1. CaBi3Ir8Au8S24 in R3m: ML-r2SCAN meta-GGA formation energy with SOC -0.42 eV/atom
2. Ag2FeInS4 in Cc, at 300 K: ML-r2SCAN meta-GGA phonon thermal conductivity 0.71 W/(m K)